Estimated by a model fitted to DFT

[ML-estimated r2SCAN+rVV10] Cu₃NbS₄(110) [P4̄3m]/CuGaSe₂(110) [I4̄2d]: work of separation per unit area = 0.7 J/m2
[ML-estimated r2SCAN+rVV10] NiAl(111) [Pm3̄m]/ZrB₂(112̄0) [P6/mmm]: work of separation per unit area = 3.98 J/m2
[ML-estimated r2SCAN+rVV10] Mg₃Sb₂(0001) [P3̄m1]/Ag₂BaSnS₄(100) [I222]: work of separation per unit area = 0.49 J/m2
[ML-estimated r2SCAN+rVV10] NbP(001) [I4₁md]/ZrIr₃(111) [Pm3̄m]: work of separation per unit area = 4.91 J/m2
[ML-estimated r2SCAN+rVV10] LaMg₂(110) [Fd3̄m]/V(100) [Im3̄m]: work of separation per unit area = 2.54 J/m2
[ML-estimated r2SCAN+rVV10] P63/mmc Mo2GaC(0001) on P-3m1 Co2AlSi2(11-20): work of separation per unit area = 4.67 J/m2
[ML-estimated r2SCAN+rVV10] CuCrO₂(112̄0) [R3̄m]/MoSe₂(0001) [P6₃/mmc]: work of separation per unit area = 0.61 J/m2
[ML-estimated r2SCAN+rVV10] Be(0001) in contact with SrHfO₃(001) (orthorhombic perovskite type) (remark: this method failed a lab check: a work of adhesion's change between two substrates): interface separation energy = 1.41 J/m2
[ML-estimated r2SCAN+rVV10] Fm-3m CoSi2(111) on P-31c Ti3O(0001): work of separation per unit area = 4.32 J/m2
[ML-estimated r2SCAN+rVV10] Fm-3m ThSe(100) on Pm-3m TmAu(111): work of separation per unit area = 1.63 J/m2
[ML-estimated r2SCAN+rVV10] Mg(0001) on HfO2(001) (tetragonal zirconia structure) (remark: this method failed a lab check: a work of adhesion's change between two substrates): interface separation energy = 0.88 J/m2
[ML-estimated r2SCAN+rVV10] Tl(101̄0) [P6₃/mmc]/ZrTe₃(001) [P2₁/m]: work of separation per unit area = 0.63 J/m2
[ML-estimated r2SCAN+rVV10] P42/mnm TaO2(110) on Im-3m Li(100): work of separation per unit area = 1.86 J/m2
[ML-estimated r2SCAN+rVV10] PtTe₂(0001) [P3̄m1]/InP(111)A [F4̄3m] (remark: this method failed a lab check: work of separation): work of separation per unit area = 0.67 J/m2
[ML-estimated r2SCAN+rVV10] SrSn(111) [Cmcm]/SmSI(0001) [R3̄m] (remark: this method failed a lab check: work of separation): work of separation per unit area = 0.44 J/m2
[ML-estimated r2SCAN+rVV10] WN(101̄0) [P6̄m2]/CdSe(112̄0) [P6₃mc] (remark: this method failed a lab check: work of separation): work of separation per unit area = 0.37 J/m2
[ML-estimated r2SCAN+rVV10] SrZn₂P₂(0001) [P3̄m1]/SrF₂(110) [Fm3̄m]: work of separation per unit area = 0.46 J/m2
[ML-estimated r2SCAN+rVV10] NdMg₂(111) [Fd3̄m]/Pt(111) [Fm3̄m]: work of separation per unit area = 4.33 J/m2
[ML-estimated r2SCAN+rVV10] Al(111) [Fm3̄m]/LiZnN(110) [F4̄3m] (remark: this method failed a lab check: work of separation): work of separation per unit area = 1.74 J/m2
[ML-estimated r2SCAN+rVV10] ThP(100) [Fm3̄m]/BaTiO₃(100) [P4mm] (remark: this method failed a lab check: work of separation): work of separation per unit area = 2.82 J/m2
[ML-estimated r2SCAN+rVV10] La₁₀Si₈O₃(101̄0) [P6/mmm]/AlTaO₄(001) [Pbcn] (remark: this method failed a lab check: work of separation): work of separation per unit area = 1.38 J/m2
[ML-estimated r2SCAN+rVV10] CuAl(001) [C2/m]/K₃Sb(0001) [P6₃/mmc] (remark: this method failed a lab check: work of separation): work of separation per unit area = 1.02 J/m2
[ML-estimated r2SCAN+rVV10] MnIr(101) [P4/mmm]/HfZrO₄(110) [P1̄] [baddeleyite (110)] (remark: this method failed a lab check: work of separation): work of separation per unit area = 1.73 J/m2
[ML-estimated r2SCAN+rVV10] Th(111) [Fm3̄m]/TiN(100) [Fm3̄m]: work of separation per unit area = 2.14 J/m2
[ML-estimated r2SCAN+rVV10] P-3m1 Ta2C(0001) on P63/mmc TaS2(0001): work of separation per unit area = 2.84 J/m2
[ML-estimated r2SCAN+rVV10] P63/mmc AuSn(0001) on Pmmn Cu3Ge(100): work of separation per unit area = 1.76 J/m2
[ML-estimated r2SCAN+rVV10] Ir(100) [Fm3̄m]/Pt₂Si₃(0001) [P6₃/mmc]: work of separation per unit area = 4.63 J/m2
[ML-estimated r2SCAN+rVV10] Ga(001) [Cmce]/Ge(100) [Fd3̄m] (remark: this method failed a lab check: work of separation): work of separation per unit area = 1.33 J/m2
[ML-estimated r2SCAN+rVV10] TmMg(110) [Pm3̄m]/Hf₂S(101̄0) [P6₃/mmc]: work of separation per unit area = 2.08 J/m2
[ML-estimated r2SCAN+rVV10] NbRu(101) [P4/mmm]/Nb₅Te₄(110) [I4/m]: work of separation per unit area = 2.34 J/m2
[ML-estimated r2SCAN+rVV10] In(101) [I4/mmm]/BaWO₄(101) [I4₁/a] (remark: this method failed a lab check: work of separation): work of separation per unit area = 0.42 J/m2
[ML-estimated r2SCAN+rVV10] Al₃Sc(111) in contact with RuO₂(101) (rutile type) (remark: this method has passed no lab check, and failed one on pairs that react): interface separation energy = 4.17 J/m2